Machine-learning estimates for real and hypothetical materials

| formula | space group | system | method | remark | E(0/−1) - E_VBM [eV] |
|---|---|---|---|---|---|
| CdSnAsP | I212121, No. 24 | Li substitutional on Cd | ML-DD-RSH-CAM | further charges may be stable | 0.00 |
| CaIn2O4 | Fddd | Ca on In's site | ML-HSE06 | further charges may be stable | 0.71 |
| Ba2(NO3)(OH)3 | P-62m, No. 189 | Li substitutional on Ba | ML-DD-RSH-CAM | further charges may be stable | 2.73 |
| CuGa3As2Te2 | P-4m2, No. 115 | Be substitutional on Ga | ML-HSE06 | further charges may be stable | 0.04 |
| SnSiS4 | I-4 | Ni on Sn's site | ML-r²SCAN with HSE06 band edges | further charges may be stable | 1.23 |
| GaAl3N4 | P-43m | Co on Ga's site | ML-DD-RSH-CAM | further charges may be stable | 2.61 |
| Cu2CdSiSe2S2 | C2 | O on Se's site | ML-r²SCAN with HSE06 band edges | further charges may be stable | 1.93 |
| ordered Mg0.5Cd0.5Se | Cm, No. 8 | Cd-site vacancy | ML-HSE06 | further charges may be stable | 1.05 |
| ZrCO4 | I41/amd | interstitial O | ML-r²SCAN with HSE06 band edges | further charges may be stable | 2.96 |
| MgAs2 | I4122, No. 98 | C substitutional on As | ML-DD-RSH-CAM | further charges may be stable | 0.66 |
| MnPaTiO6 | C2/c, No. 15 | C interstitial defect | ML-HSE06 | further charges may be stable | 2.37 |
| Ag2InAlSe4 | I-4, No. 82 | Mg substitutional on In | ML-r²SCAN+rVV10 with HSE06 band edges | further charges may be stable | 0.08 |
| K2CdSnTe4 | I-42m, No. 121 | antisite K on the Cd sublattice | ML-r²SCAN+rVV10 with HSE06 band edges | further charges may be stable | 0.29 |
| KAgThS3 | Cmcm, No. 63 | antisite Th on the S sublattice | ML-HSE06 | further charges may be stable | 2.51 |
| YSc4CuO9 | Pnnm, No. 58 | O-site vacancy | ML-DD-RSH-CAM | further charges may be stable | 2.77 |
| BiIn2Se4 | P4/nnc, No. 126 | C substitutional on Se | ML-HSE06 | further charges may be stable | 0.99 |